Estimated by a model fitted to DFT

Crystal; Method; Remark; Work of separation [J m⁻²]
P4/mbm Hf3Si2(100) on a Fm-3m SrCl2(110) substrate; ML-r2SCAN+rVV10; this method failed a lab check: work of separation; 1
I-42m V3S(110) on a Pm-3m RbHgF3(100) substrate; ML-r2SCAN+rVV10; this method failed a lab check: work of separation; 3.75
Fd-3m LuRh2(111) on I-42d ZnCN2(100); ML-r2SCAN+rVV10; this method failed a lab check: work of separation; 2.16
R-3m Sb(01-15) on an I4/mmm Gd2BiO2(101) substrate; ML-r2SCAN+rVV10; -; 0.5
P4/mmm BaNb4O6(001) on a R-3m KHoS2(10-14) substrate; ML-r2SCAN+rVV10; this method failed a lab check: work of separation; 1.5
Fd-3m SrPd2(100) on a Fd-3m LaRu2(110) substrate; ML-r2SCAN+rVV10; -; 2.69
Fm-3m LuS(100) on P-3m1 Tm2O2S(0001); ML-r2SCAN+rVV10; this method failed a lab check: work of separation; 1.96
Fm-3m Au(110) on I4/mmm KrF2(101); ML-r2SCAN+rVV10; this method failed a lab check: work of separation; 1.51